Estimates from a network trained on simulations for materials that may not exist.

Q: What does ML-DFT (r2SCAN) give for BaHfSn2 (No. 63)?
A: The solar absorptance of an opaque sample is 53 %.

Task: estimate the ML-DFT (r2SCAN) result for LaCuGa6 (No. 11).
Answer: solar absorptance of an opaque sample 35 %

Q: What does ML-DFT (r2SCAN) give for Hf10C9 (No. 15)?
A: The solar absorptance of an opaque sample is 55 %.

Task: estimate the ML-DFT (r2SCAN) result for Ho6Pd2Zn (No. 191).
Answer: solar absorptance of an opaque sample 41 %

Task: estimate the ML-DFT (r2SCAN) result for MgScNi2 (P4/mmm).
Answer: solar absorptance of an opaque sample 37 %

Task: estimate the ML-DFT (r2SCAN) result for La18ScCu2NiAu2 (R3m).
Answer: solar absorptance of an opaque sample 32 %

Q: What does ML-DFT (r2SCAN) give for HfZr2Ni3 (No. 123)?
A: The solar absorptance of an opaque sample is 40 %.

Q: What does ML-DFT (r2SCAN) give for Sc3Pd2Ga9 (No. 71)?
A: The solar absorptance of an opaque sample is 41 %.

Task: estimate the ML-DFT (r2SCAN) result for LaVC2 (P63/mmc).
Answer: solar absorptance of an opaque sample 50 %

Q: What does ML-DFT (r2SCAN) give for Y3Zr6Co4Ni2 (P4/mbm)?
A: The solar absorptance of an opaque sample is 42 %.

Task: estimate the ML-DFT (r2SCAN) result for Lu2Pd4RhAs3 (No. 115).
Answer: solar absorptance of an opaque sample 45 %

Q: What does ML-DFT (r2SCAN) give for YZn2InAu3 (P63mc)?
A: The solar absorptance of an opaque sample is 32 %.

Q: What does ML-DFT (r2SCAN) give for HfWSi (I4/mmm)?
A: The solar absorptance of an opaque sample is 44 %.

Q: What does ML-DFT (r2SCAN) give for Sc3Cu2Zn (I4/m)?
A: The solar absorptance of an opaque sample is 44 %.

Q: What does ML-DFT (r2SCAN) give for LaAgAu (Pmma)?
A: The solar absorptance of an opaque sample is 36 %.

Task: estimate the ML-DFT (r2SCAN) result for Nb3V9Ni4Ir4Pt12 (No. 139).
Answer: solar absorptance of an opaque sample 35 %

Task: estimate the ML-DFT (r2SCAN) result for ScZnPd2 (P4/mmm).
Answer: solar absorptance of an opaque sample 40 %

Task: estimate the ML-DFT (r2SCAN) result for Ta2TiB6 (No. 191).
Answer: solar absorptance of an opaque sample 31 %

Task: estimate the ML-DFT (r2SCAN) result for Hf2Ni2PtRh (No. 6).
Answer: solar absorptance of an opaque sample 45 %

Q: What does ML-DFT (r2SCAN) give for Ca4TaO4 (No. 129)?
A: The solar absorptance of an opaque sample is 60 %.

Q: What does ML-DFT (r2SCAN) give for SrGa2Zn4 (No. 65)?
A: The solar absorptance of an opaque sample is 34 %.

Task: estimate the ML-r2SCAN+rVV10 result for NbAsO3 (No. 2).
Answer: solar absorptance of an opaque sample 68 %

Task: estimate the ML-DFT (r2SCAN) result for Cu5Ge (No. 12).
Answer: solar absorptance of an opaque sample 25 %

Q: What does ML-DFT (r2SCAN) give for Y8As3P3S (No. 157)?
A: The solar absorptance of an opaque sample is 64 %.

Task: estimate the ML-DFT (r2SCAN) result for AgPd2Zn3 (No. 65).
Answer: solar absorptance of an opaque sample 23 %

Q: What does ML-DFT (r2SCAN) give for Ti6Ni8Sn3Ge (Immm)?
A: The solar absorptance of an opaque sample is 46 %.

Task: estimate the ML-DFT (r2SCAN) result for Nb4CdC3 (No. 194).
Answer: solar absorptance of an opaque sample 42 %

Task: estimate the ML-DFT (r2SCAN) result for Mn2Ru3Au (No. 164).
Answer: solar absorptance of an opaque sample 31 %

Task: estimate the ML-DFT (r2SCAN) result for Ag5Nb2Bi (No. 1).
Answer: solar absorptance of an opaque sample 40 %

Task: estimate the ML-DFT (r2SCAN) result for Hf2MgNSb (No. 123).
Answer: solar absorptance of an opaque sample 48 %

Task: estimate the ML-DFT (r2SCAN) result for Y6Zn5In (No. 71).
Answer: solar absorptance of an opaque sample 47 %

Q: What does ML-DFT (r2SCAN) give for Zr2TaZn4Cu5 (No. 8)?
A: The solar absorptance of an opaque sample is 41 %.